Values estimated by a neural network for known or invented materials (not first-principles results).

We ran ML-r2SCAN on a neutral missing Au atom in Sc2AuSi3 in Fmmm (under gold-rich conditions) and found that its ΔEf is 1.35 eV.
We ran ML-PBEsol on the BaSr4CaP6Pd4(100) surface in P4/mmm and found that its E_vac − EF is 3.39 eV.